Estimates, from a fitted model

# ML-estimated lattice constant a [Å]; ML-estimated average atomic volume [Å³ per atom]; ML-estimated energy of formation [eV per atom]; ML-estimated Debye temperature [K]; ML-estimated compression modulus [GPa]
Si2VGa (Fm-3m): 5.766, 14.39, -0.25, 491, 130
Mo0.94As0.06Ni7 (P-6m2): 5.245, 11.33, -0.05, 442, 210
Rh3Be2S2 (R-3m): 6.85, 13.34, -0.67, 406, 160
PtCuO2 (R-3m): 3.107, 11.47, -0.67, 317, 190
CsCl0.2I0.8 (Fm-3m): 6.41, 46.3, -1.90, 124, 13
NdPtSn3 (I4mm): 4.819, 24.0, -0.76, 212, 90
Fe2ScO4 (R-3m): 4.722, 11.54, -2.38, 505, 150
P2SnRh (F-43m): 7.23, 18.29, -0.44, 338, 120
PbFCl-type NdSeF: 4.047, 19.34, -3.15, 317, 100
Rb6Eu2Se11 (R-3c): 10.17, 32.9, -1.23, 148, 21
YCaBi (F-43m): 5.784, 30.8, -0.84, 221, 47
ErCuP2 (P4/nmm): 3.746, 16.66, -0.94, 313, 110
CaLa2CF2 (R3): 5.529, 20.4, -2.20, 304, 68
Ca2.7Gd1.3Bi3 (I-43d): 8.46, 31.6, -1.01, 189, 45
Gd5Rh2 (P63/mmc): 9.39, 26.5, -0.55, 165, 55
VPt2.96Co0.04 (Pm-3m): 3.905, 14.45, -0.30, 317, 250
CdNi5As (P4/mmm): 3.758, 12.80, -0.17, 321, 150
Si6P (R-3m): 6.78, 19.47, -0.11, 582, 90
TlBiTeS (R-3m): 4.310, 30.3, -0.32, 159, 36
Ce4PtZn (F-43m): 12.74, 28.0, -0.54, 161, 45
TiCu6Ge6 (P6/mmm): 5.953, 14.56, -0.13, 361, 120
Mg2Ge0.19Si0.81 (Fm-3m): 6.63, 21.3, -0.25, 553, 55
ErAgO2 (R-3m): 3.424, 15.87, -2.53, 271, 120
Al1.12Nb2.88 (Pm-3n): 5.460, 17.40, -0.21, 292, 180